Machine-learning estimates, not calculations

monoclinic LaTaO$_{4}$(100)/orthorhombic CaZrO$_{3}$(001) interface by surrogate r2SCAN+rVV10 → work of separation 1.53 J/m²
Cu3Au-type VIr$_{3}$(111)/orthorhombic SiS$_{2}$(100) interface by surrogate r2SCAN+rVV10 (remark: this method failed a lab check: work of separation) → work of separation 1.84 J/m²
Immm Ti3B4(001) on Pnma HfSi(001) by surrogate r2SCAN+rVV10 → work of separation 3.13 J/m²
hexagonal TiSe(10$\bar{1}$0)/cubic Ag$_{2}$O(110) interface by surrogate r2SCAN+rVV10 (remark: this method failed a lab check: work of separation) → work of separation 0.97 J/m²
face-centered cubic Pt(100)/cubic LaH$_{2}$(111) interface by surrogate r2SCAN+rVV10 → work of separation 4.07 J/m²
P21/m Ir4Si5(001) on Imma Zn2SnO4(101) [spinel (111)] by surrogate r2SCAN+rVV10 (remark: this method failed a lab check: work of separation) → work of separation 2.26 J/m²
orthorhombic CaSnO$_{3}$(001)/PuBr3-type DyCl$_{3}$(001) interface by surrogate r2SCAN+rVV10 → work of separation 0.66 J/m²
tetragonal Ba$_{2}$Nb$_{5}$O$_{9}$(001)/cubic FeCo(110) interface by surrogate r2SCAN+rVV10 → work of separation 2.17 J/m²
tetragonal CuAu(101)/orthorhombic AlTaO$_{4}$(001) interface by surrogate r2SCAN+rVV10 (remark: this method failed a lab check: work of separation) → work of separation 1.04 J/m²
P6/mmm AlB2(0001) on Pm-3m FeCo(110) by surrogate r2SCAN+rVV10 → work of separation 4.35 J/m²
C15 PrPt$_{2}$(110)/rhombohedral InF$_{3}$(01$\bar{1}$2) interface by surrogate r2SCAN+rVV10 (remark: this method failed a lab check: work of separation) → work of separation 2.73 J/m²
hexagonal SrAg$_{5}$(0001)/trigonal Sb$_{2}$Te(0001) interface by surrogate r2SCAN+rVV10 → work of separation 1.02 J/m²
hexagonal PdTe(10$\bar{1}$1)/fcc Cu(111) interface by surrogate r2SCAN+rVV10 → work of separation 1.86 J/m²
Pm-3m YbIn(110) on F-43m GaN(110) by surrogate r2SCAN+rVV10 (remark: this method failed a lab check: work of separation) → work of separation 1.78 J/m²
cubic Yb(110)/γ-Sr$_{2}$GeSe$_{4}$(010) interface by surrogate r2SCAN+rVV10 (remark: this method failed a lab check: work of separation) → work of separation 2.06 J/m²
orthorhombic CoGe$_{2}$(201)/tetragonal Pd$_{4}$S(100) interface by surrogate r2SCAN+rVV10 → work of separation 3.18 J/m²